Estimates for ideal, clean interfaces

{"compound": "β-Mo2N(101) on face-centered cubic Ag(111)", "method": "surrogate r2SCAN+rVV10", "ideal work of separation (W_sep) [J/m2]": 2.9}
{"compound": "Pm-3m Cu3Au(100) on C2/m NbTe2(10-1)", "method": "surrogate r2SCAN+rVV10", "ideal work of separation (W_sep) [J/m2]": 1.3}
{"compound": "rhombohedral Pt2Te3(0001) on rhombohedral LaAlO3(0001)", "method": "surrogate r2SCAN+rVV10", "remark": "this method failed a lab check: work of separation", "ideal work of separation (W_sep) [J/m2]": 0.3}
{"compound": "orthorhombic PtGe(101) on tetragonal Ti2N(111)", "method": "surrogate r2SCAN+rVV10", "ideal work of separation (W_sep) [J/m2]": 3.7}
{"compound": "InSe(0001) [P-6m2] on tetragonal ScVO4(100)", "method": "surrogate r2SCAN+rVV10", "ideal work of separation (W_sep) [J/m2]": 0.3}
{"compound": "Cd(0001) on WC-ended W2C(110) (ζ-Fe2N structure)", "method": "surrogate r2SCAN+rVV10", "remark": "this method has passed no lab check, and failed one on pairs that react", "separation work [J/m2]": 2.1}
{"compound": "tetragonal FePd(001) on cubic HfW2(100)", "method": "surrogate r2SCAN+rVV10", "ideal work of separation (W_sep) [J/m2]": 5.3}
{"compound": "hexagonal Zr5Al3C(10-10) on NaCl-type HoS(100)", "method": "surrogate r2SCAN+rVV10", "ideal work of separation (W_sep) [J/m2]": 1.6}
{"compound": "tetragonal CrO2(110) on cubic InAs(110)", "method": "surrogate r2SCAN+rVV10", "remark": "this method failed a lab check: work of separation", "ideal work of separation (W_sep) [J/m2]": 1.3}
{"compound": "fcc Co(100) on orthorhombic GeAsSe(001)", "method": "surrogate r2SCAN+rVV10", "remark": "this method failed a lab check: work of separation", "ideal work of separation (W_sep) [J/m2]": 2}
{"compound": "Cmmm Ta5B6(010) on Ibam Ba2ZnSb2(010)", "method": "surrogate r2SCAN+rVV10", "remark": "this method failed a lab check: work of separation", "ideal work of separation (W_sep) [J/m2]": 1.3}
{"compound": "Fm-3m ScSb(100) on R-3m CuAlO2(01-12)", "method": "surrogate r2SCAN+rVV10", "remark": "this method failed a lab check: work of separation", "ideal work of separation (W_sep) [J/m2]": 0.8}
{"compound": "B1 KI(110) on monoclinic HfZrO4(001) [ferroelectric hafnia (100)]", "method": "surrogate r2SCAN+rVV10", "ideal work of separation (W_sep) [J/m2]": 0.4}
{"compound": "tetragonal W2B(211) on bcc Na(100)", "method": "surrogate r2SCAN+rVV10", "ideal work of separation (W_sep) [J/m2]": 1.4}
{"compound": "P-3m1 SnS2(0001) on Fd-3m Si(100)", "method": "surrogate r2SCAN+rVV10", "ideal work of separation (W_sep) [J/m2]": 2.2}
{"compound": "cubic RbCaF3(100) on tetragonal AgGaSe2(101)", "method": "surrogate r2SCAN+rVV10", "ideal work of separation (W_sep) [J/m2]": 0.6}